Hf5Sn2P2 (Cmce, orthorhombic) was studied in ML-DFT-r2SCAN, where its predicted band gap equals 0.00 eV. Within ML-r²SCAN+U, Mn2SnO6 (Pnma, orthorhombic) is found to have a formation energy of -1.86 eV/atom. Within ML-r²SCAN with HSE06's shift, amorphous La40Nb29Ti24Si7 oxide (remark: a learned potential made the glass; this method failed a lab check) is found to have a predicted Tauc gap of 4.50 eV. amorphous Sr43Si35Al22 oxide was studied in ML-DFT-r2SCAN (remark: a learned potential made the glass), where its predicted gap with tail states equals 4.17 eV. Cu2MgS3 (Cc, monoclinic) was studied in ML-DFT-r2SCAN, where its plasma frequency equals 3.01 eV. Within ML-r²SCAN+rVV10, Al0.54Y0.32Hf0.14O1.065N0.336 glass (remark: a learned potential made the glass) is found to have a formation energy of -2.99 eV/atom. Within ML-DFT-r2SCAN, Zr15MoB16 (I4) is found to have a bulk modulus of 180 GPa. Sc2BeSe4 (R-3, rhombohedral) was studied in ML-DFT-HSE06, where its predicted band gap equals 1.90 eV.